- Nb7Ge3 (I4/mcm, no. 140): ML-r²SCAN bulk modulus 189 GPa
- Nb5Ta2 (R-3m, no. 166): ML-r²SCAN bulk modulus 181 GPa
- ZnPdSeO6 (P4_2nm, no. 102): ML-r²SCAN bulk modulus 203 GPa
- RbInAs2O7 (P-1, no. 2): ML-r²SCAN bulk modulus 44.2 GPa